Estimates, from a fitted model

Columns: ML-estimated energy gap [electron volts]; ML-estimated bulk modulus [GPa]; ML-estimated tensile modulus [gigapascals]; ML-estimated thermal conductivity [W/(m K)]; ML-estimated low-frequency dielectric constant
Y(InS2)3 | 1.27, 69, 71, 1.3, 20.0
Cs0.73K0.27Cd4In5Se12 | 1.73, 27, 34.5, 1.0, 10.7
SrZnGeS4 | 3.44, 42, 57, 1.5, 9.3
K2Nb0.8Ta0.2CuSe4 | 2.14, 20, 23.4, 0.9, 8.2
Pb2Se1.04S0.96 | 0.28, 52, 70, 1.5, 203
La2CuOsO6 | 0.50, 150, 118, 2.7, 22.7
CNF | 8.54, 5.9, 9.7, 4.3, 2.79
AgAl0.96Ga0.04Te2 | 2.17, 44, 46.3, 1.1, 9.0
RbNa3Ga3PSe9 | 2.42, 22, 28.8, 0.69, 9.1
Nd2O12Se3 (C2/c) | 4.82, 66, 74, 2.2, 9.7
KSnPPdS7 | 2.01, 19, 27.6, 1.3, 10.0
Ag3Se4 | 1.09, 37, 31.9, 2.7, 16.3
Se4PAu3 | 1.13, 43, 35.6, 0.69, 14.2
LiCeSN | 2.00, 80, 121, 5.2, 18.7
CuMn0.2Cr0.8O2 | 2.88, 150, 140, 3.7, 9.6
LiSc(WO3)2 | 1.10, 170, 198, 5.3, 16.1
Cu1.85Zn0.66Cd0.418Hg0.022ZrS4.1 | 1.86, 70, 72, 1.2, 12.2
Cs2Sn3Sb2S9.85Se0.15 | 2.21, 21, 32.4, 0.59, 22.0
CsW2N6 | 1.92, 55, 75, 5.4, 14.4
Cs3Sb9(TeO8)4 | 3.53, 69, 101, 2.3, 14.3
AlSe0.5S0.5 | 2.45, 31, 49.0, 9, 8.6
Sr2Fe0.97Te0.178W0.712O6 | 2.17, 160, 159, 2.6, 29.3
K2Se2O7 | 4.60, 21, 28.2, 1.5, 6.2
SnS0.42Te0.58 (Pnma) | 0.63, 34, 43.3, 0.76, 40.8
MgCdSn2P4 | 1.58, 64, 76, 4.8, 11.7
TmCuOSe (P4/nmm) | 2.49, 90, 100, 2.0, 18.3
BaBClO2 | 6.25, 46, 52, 2.1, 8.1
Zn3In1.94Nd0.06S6 (P3m1) | 2.82, 62, 62, 2.3, 12.0
CsIn0.3Te1.7O6 | 2.21, 80, 106, 2.4, 11.8
Zn2GaCuSe4 | 1.78, 66, 77, 4.7, 9.9
Rb7SnP3S10 | 2.91, 17, 21.1, 0.54, 8.0
Ag3In3Ge7S20 | 2.36, 36, 46.4, 0.9, 10.7